{"formula": "Os(0001)/SrO-terminated SrTiO3(001) (cubic perovskite type) interface", "xc": "ML-r²SCAN+rVV10 with HSE06 band edges", "Schottky barrier height for electrons [eV]": 1.75}
{"formula": "Na3Hf10Se11S4", "sg": "R3m", "case": "(01-12) face", "xc": "ML-r2SCAN", "WF [eV]": 3.72}
{"formula": "monolayer Bi2Te3 on TaC(100)", "xc": "ML-r²SCAN+rVV10 with HSE06 band edges", "remark": "this method failed a lab check", "Schottky barrier height for electrons [eV]": -0.88}
{"formula": "Li2PdIrF8", "sg": "Cmmm", "xc": "ML-r2SCAN", "formation energy [eV atom⁻¹]": -2.13}
{"formula": "K2UOS3", "sg": "Immm", "xc": "ML-r²SCAN+rVV10", "electron band mass [mₑ]": 5.2}
{"formula": "Sr4Ta3O10", "sg": "I4/mmm", "case": "(001) face", "xc": "ML-r2SCAN", "WF [eV]": 2.34}
{"formula": "a-Ga22As33Te45", "xc": "ML-HSE06", "remark": "a learned potential made the glass", "estimated bandgap energy with band tails omitted [eV]": 1.53}
{"formula": "Nd3WCr2Si12", "sg": "Cmmm", "case": "(201) face", "xc": "ML-r2SCAN", "WF [eV]": 4.09}
{"formula": "Ba3SrAs2N", "sg": "Immm", "case": "(110) face", "xc": "ML-r²SCAN+rVV10", "WF [eV]": 2.56}
{"formula": "Rb3Lu2Ta3Ge13S35", "sg": "P1", "xc": "ML-HSE06", "estimated band-gap energy [eV]": 1.58}
{"formula": "ZrTiNb7W7", "sg": "Cmmm", "xc": "ML-r2SCAN", "Drude plasma frequency [eV]": 6.19}
{"formula": "C5H3BrN2S", "sg": "P2_1/c", "case": "Mg substitutional on H", "xc": "ML-DD-RSH-CAM", "remark": "further charges may be stable", "(0/-1) thermodynamic transition level above the valence band edge [eV]": 3.10}
{"formula": "Ti4Al10Co4CuAg", "sg": "P4/mbm", "xc": "ML-r2SCAN", "Drude plasma frequency [eV]": 2.29}
{"formula": "ScTa2FeGe4O16", "sg": "Immm", "case": "(010) face", "xc": "ML-r²SCAN+U", "ionization potential (IP) [eV]": 7.64}
{"formula": "a-Si21As48Se21S10", "xc": "ML-HSE06", "remark": "a learned potential made the glass", "estimated bandgap energy with band tails omitted [eV]": 2.12}
{"formula": "AuGaZrO4", "sg": "P4/nmm", "case": "neutral missing O atom, at the O-rich extreme", "xc": "ML-r2SCAN", "formation enthalpy [eV]": 3.01}
{"formula": "Sr2Hf2AlPd12Au4", "sg": "P4/mmm", "xc": "ML-r2SCAN", "B_0 [GPa]": 131}
{"formula": "GaAl2As3", "sg": "Pmn2_1", "case": "(010) face", "xc": "an ML model of the study of adsorption in HSE06 (starting from r²SCAN's structures)", "HSE06 ΔE_ads(F) [eV]": 0.11}
{"formula": "CsGdBeS3", "sg": "Cmcm", "case": "temperature: 300", "xc": "ML-r²SCAN+rVV10", "isotropic average of the lattice thermal conductivity tensor at room temperature without isotopic disorder (phonon Boltzmann equation, r2SCAN meta-GGA) [W/(m K)]": 2.13}
{"formula": "TiAl(101)/Al-terminated V2AlC(0001) (211 MAX type) interface", "xc": "ML-r²SCAN+rVV10", "remark": "this method failed a lab check", "work of separation [J/m2]": 3.23}
{"formula": "Fe2ZrO5", "sg": "P4_2/mnm", "case": "(001) face", "xc": "ML-r2SCAN", "ionization potential (IP) [eV]": 5.99}
{"formula": "Fm-3m Rb2PbCl6(110)/C2/m Zn2V2O7(021) heterointerface", "xc": "ML-r²SCAN+rVV10 with HSE06 band edges", "valence-band offset (film minus the substrate) [eV]": -0.28}
{"formula": "Mo3P2", "sg": "Pnma", "xc": "ML-r²SCAN+rVV10", "Drude plasma frequency [eV]": 3.01}
{"formula": "1L-SnS2 contacted by Bi(01-12)", "xc": "ML-r²SCAN+rVV10 with HSE06 band edges", "remark": "this method failed a lab check", "Schottky barrier height for electrons [eV]": 0.22}
{"formula": "TiSi2Ge2O10", "sg": "P31m", "xc": "ML-r2SCAN", "clamped-ion dielectric permittivity ε(∞)": 3.29}
{"formula": "Ca2InTaO6", "sg": "P21/c", "xc": "ML-HSE06", "remark": "without LO-TO splitting", "top zone-centre optical mode [cm⁻¹]": 806}
{"formula": "BaGaSnH", "sg": "P3m1", "case": "K substitutional on Ba", "xc": "ML-r²SCAN with HSE06 band edges", "remark": "further charges may be stable", "(0/-1) thermodynamic transition level above the valence band edge [eV]": 0.01}
{"formula": "C2/m Hf2Te(001)/Fm-3m Ir(110) interface", "xc": "ML-r²SCAN+rVV10", "remark": "this method failed a lab check", "work of separation [J/m2]": 3.43}
{"formula": "Hf3Pd", "sg": "P6_3/mmc", "xc": "ML-r2SCAN", "α_V/3 at room temperature [ppm/°C]": 8.0}
{"formula": "P63/mmc Cr2AlC(10-10) on Fm-3m Li2Te(111)", "xc": "ML-r²SCAN+rVV10 with HSE06 band edges", "remark": "this method failed a lab check", "Schottky barrier height for electrons [eV]": 1.49}
{"formula": "Cs3TlO2", "sg": "Pmmn", "xc": "ML-r²SCAN+rVV10", "electron band mass [mₑ]": 0.87}
{"formula": "Cs3Sb9SeO16F4", "sg": "P-1", "xc": "ML-r2SCAN", "static relative permittivity": 14.1}